ML estimates for materials that may not exist

We ran ML-r2SCAN+U on Ni2Sc5SbO12 in #24 and found that its compression modulus is 172 GPa.
We ran ML-r2SCAN+rVV10 on Ga3C2 in #160 and found that its compression modulus is 125 GPa.
We ran ML-r2SCAN+rVV10 on C32H22Cd2Cl6O14 in P-1 and found that its compression modulus is 18 GPa.
When Ac2LaSbO7 in #122 is calculated with ML-DFT (r2SCAN), the compression modulus is 125 GPa.